Formula	Symmetry	System	Functional	Remark	Result
amorphous 77HfO2–12SiO2–11BaO (mol%)	-	-	ML-r2SCAN+rVV10	a learned potential made the glass	Young's modulus 116 GPa
Sr0.5Pb0.5TiO3/BaHf0.25Ti0.75O3 on SrZr0.5Ti0.5O3(001)	-	-	an ML model of a dielectric-dependent hybrid with spin–orbit coupling	this method failed a lab check	hole barrier from the first layer into the second 0.9 eV
Sr2MnSn2O8	C2/m, monoclinic	-	ML-r²SCAN	-	static dielectric constant 11
CoBeSi	P6_3/mmc, hexagonal	-	ML-r²SCAN	-	formation energy -0.1 eV/atom
SrZrO3	Pm-3m	interstitial Zr, in the growth that favours it most	ML-r2SCAN with HSE06 band edges	further charges may be stable	formation energy with Fermi level in mid gap 0.0 eV
amorphous 59.2TiO2–24.6SiO2–11.7La2O3–4.5HfO2 (mol%)	-	-	ML-r2SCAN+rVV10	a learned potential made the glass	formation energy -3.4 eV/atom
YGe	Pm-3m, cubic	(110) facet	ML-r²SCAN	-	surface energy 0.7 J/m2
SiSb3O6	P21	(011) surface	ML-r2SCAN+rVV10	-	surface energy 0.4 J/m2